Compound & Symmetry & Method & Remark & Logarithmic volume derivative of the magnetic moment \\
\hline
SeCo7 & #65 & ML-r2SCAN meta-GGA & - & 0.5 \\
MnScF5 & #71 & ML-r²SCAN+U & - & 0.1 \\
Ba14Sm7Co7MoO38 & #35 & ML-r²SCAN+U & 4f moments left out & 0.1 \\
K2NiF4-type Sr2MnO4 & - & ML-r²SCAN+U & - & 0.4 \\
Ni5Ir7 & #65 & ML-r2SCAN meta-GGA & - & 5.8 \\
VNi2As & Fm-3m & ML-r2SCAN meta-GGA & - & 1.0 \\
MnPd3Ru9Rh12W2 & #129 & ML-r2SCAN meta-GGA & - & 1.3 \\
ZnMn2O4 & I41/amd & ML-r²SCAN+U & - & 0.2 \\
Ba3V2AsS8O3 & Cmc21 & ML-r²SCAN+U & - & 0.3 \\
Y2FeCrSi4 & #47 & ML-r2SCAN meta-GGA & - & 1.7 \\
Fe2InMoO6 & #12 & ML-r²SCAN+U & - & 0.2 \\
CsTi2TlCrF10 & P-1 & ML-r²SCAN+U+rVV10 & - & 0.0 \\
NbNiGe & #62 & ML-r2SCAN meta-GGA & - & 3.8 \\
Zn3Ir13 & #38 & ML-r2SCAN meta-GGA & - & 5.5 \\
TaRu4Ga & #216 & ML-r2SCAN meta-GGA & - & 6.5 \\
ZrIr2P2 & #164 & ML-r2SCAN meta-GGA & - & 4.4 \\